Rough figures, taken from calculations and perturbed at random.

According to approximate r2SCAN, the segregation energy per defect for a Σ19(116) grain boundary in Ir, second form, with its tight atom taken out equals about -1.03 eV.
We report the approximate r²SCAN (VASP, grain ang: 14, mesh ang: 42, relaxed ang: 9) segregation energy per defect for Co Σ11(113) GB + P_Co at the loose site as -0.18 eV.
Next is a Σ5(210) grain boundary in Rh with P in hole 1 and its roomy atom taken out, where approximate r2SCAN puts the segregation energy per defect at about -1.46 eV.
Evaluating the segregation energy per defect for a Σ = 13 (510) molybdenum grain boundary with S inserted into interstice 1 with approximate r2SCAN gives -2.81 eV.
The approximate r²SCAN (Ansatz, on a learned potential's structure, mesh ang: 32) prediction for the segregation energy per defect of a Σ3(111) grain boundary in Cu, second form, with C in hole 1 and its roomy atom taken out and S for its tight atom, in a 4-fold cell is about -0.7 eV.
Note on a Σ11(332) grain boundary in Ir with Cl for its roomy atom and Cl for its tight atom: segregation energy per defect with approximate r²SCAN (Ansatz, on a learned potential's structure, grain ang: 15, mesh ang: 24, relaxed ang: 11) is about -2.67 eV.
Modelling a Σ9(221) copper grain boundary with oxygen in interstice 1 and sulfur substituted at the tight site with approximate LDA (Quantum ESPRESSO, on a learned potential's structure), one finds that the segregation energy per defect is about -0.97 eV.
For the W Σ3(112) grain boundary with Si substituted at the loose site, the segregation energy per defect at the approximate HSE06 (Ansatz, on a learned potential's structure, mesh ang: 24) level of theory is about -0.69 eV.
The table lists the approximate r2SCAN segregation energy per defect for a Σ11(113) grain boundary in Cu with its roomy atom taken out and S for its tight atom, in a 2-fold cell as about -0.7 eV.
Density functional theory with approximate r2SCAN puts the segregation energy per defect for the Co Σ3(111) GB with N substituting for Co at the tight site in a 4× supercell at 1.03 eV.
Within the approximate r²SCAN+rVV10 (VASP, on a learned potential's structure, coarse mesh) approximation, the segregation energy per defect for the S-decorated (11$\bar{2}$4) grain boundary of Ru (interstitial site no. 2) takes the value about -1.73 eV.
Note that the approximate r²SCAN (Ansatz, on a learned potential's structure, mesh ang: 24) segregation energy per defect for Ir Σ11(113) with O_i at GB site 1 is about -1.88 eV.
Entry for the W Σ3(112) grain boundary with Si substituted at the loose site: approximate r²SCAN (Ansatz, on a learned potential's structure, mesh ang: 24) segregation energy per defect = about -0.3 eV.
